According to ML-r2SCAN+rVV10 with HSE06 band edges, a CsPbCl₃(100) (Pm3̄m)/Si(100) (Fd3̄m) stack, lattice match 2 has a valence band offset of CsPbCl₃ with respect to Si of -0.26 eV.

At the ML-r2SCAN+rVV10 with HSE06 band edges level, an Er₂O₂Se(0001) (P3̄m1)/RbLuS₂(0001) (R3̄m) stack (remark: 4f levels left out) shows a valence band offset of Er₂O₂Se with respect to RbLuS₂ of -2.52 eV.

According to ML-r2SCAN+rVV10 with HSE06 band edges, a MgAl₂O₄(110) (Fd3̄m)/MoSe₂(0001) (P6₃/mmc) stack, lattice match 2 has a valence band offset of MgAl₂O₄ with respect to MoSe₂ of -2.48 eV.

According to ML-r2SCAN+rVV10 with HSE06 band edges, a RuSb₂(010) (Pnnm)/Sr₄As₂O(001) (I4/mmm) stack has a valence band offset of RuSb₂ with respect to Sr₄As₂O of 0.18 eV.